Compound, Space group, Case, Method, Remark, Result
Ti18Sb4Mo3F2, P4mm, -, ML-r2SCAN meta-GGA, -, bulk modulus 130 GPa
MnMg2InS4, I-42m, "In vacancy, in the growth that favours it most", ML-r2SCAN with HSE06 band edges, further charges may be stable, formation energy with Fermi level in mid gap 1.1 eV
amorphous Hf-Zr-La-O (cation ratio Hf:Zr:La = 81:13:6), -, -, ML-r2SCAN+rVV10, a learned potential made the glass, formation energy -3.7 eV/atom
"crystalline WZrN2–HfSiO4 interface, with 7 interfacial O atoms per nm²", -, -, ML-r2SCAN meta-GGA, a learned potential made the glass; this method failed a lab check, effective work function 4.9 eV
amorphous La31.9B9O54.3N4.7, -, -, ML-r2SCAN+rVV10, a learned potential made the glass, density 5.8 g/cm³
TaNi3/Cd2SeTe(001) contact, -, -, ML-r2SCAN meta-GGA, -, interface energy 1.1 J/m²
KPrS2(0001) with a SrSe(100) overlayer, -, -, ML-r2SCAN+rVV10 with HSE06 band edges, 4f levels left out, valence offset (film less substrate) -1.5 eV
BiTi8S15, I4/mcm, -, ML-r2SCAN meta-GGA, -, bulk modulus 57 GPa
Rb3HfNb3Sn3Cl12O8, C2, -, ML-r2SCAN+rVV10, -, formation energy -2.2 eV/atom
Ba6SrI14, R-3, -, ML-r2SCAN meta-GGA, -, shear modulus 7 GPa
ZnRh2SiS6, C2/m, -, ML-r2SCAN+rVV10, -, hole mass 1.4 m_e
LaAg12, Fm-3m, -, ML-r2SCAN meta-GGA, -, resistivity at 300 K 16 μΩ cm
SnTe(111) with a Sb2Se3(100) overlayer, -, -, ML-r2SCAN+rVV10 with HSE06 band edges, -, valence offset (film less substrate) -1.5 eV
CsMgVF6, Imma, -, ML-r2SCAN+U, -, electron effective mass 24 m_e
Ge, Im-3m, dilute Mo solute, ML-r2SCAN meta-GGA, -, heat of solution from its element 1.4 eV
amorphous Ti-Lu-O (cation ratio Ti:Lu = 63:37), -, -, ML-r2SCAN+rVV10, a learned potential made the glass, formation energy -3.5 eV/atom
Ba2Ni2ClF7, P2_1/m, -, ML-r2SCAN+U and HSE06, -, static dielectric constant 9
NaSrPSe2S2, C2, -, ML-r2SCAN meta-GGA, -, electron effective mass 0.6 m_e
Rh(110) on a Bi12GeO20(100) substrate, -, -, ML-r2SCAN+rVV10 with HSE06 band edges, this method failed a lab check, electron barrier 1.2 eV
"a-SiO2/(Tc,C)Ox/a-HfO2 (Tc:C = 75:25 in the interlayer)", -, -, ML-r2SCAN meta-GGA, a learned potential made the glass; this method failed a lab check; the HfO2 is largely crystalline, threshold shift -0.27 V
Mg2ZnTe3, Cc, -, ML-HSE06+D3, -, predicted band gap 3.0 eV
Ca2TaMoO6, C2/m, Ca-on-Ta antisite (Ca_Ta), ML-HSE06 hybrid DFT, further charges may be stable, transition level above valence band (+1/0) 0.5 eV
Si0.8Ga0.2O1.63N0.18 on top of InAs, -, -, ML-r2SCAN with hybrid band edges, a learned potential made the glass; this method failed a lab check, electron barrier 4.1 eV
"monoclinic BiVO4(010)/Pd4Se(001), fit 2", -, -, ML-r2SCAN+rVV10, this method failed a lab check, work of separation 1.3 J/m²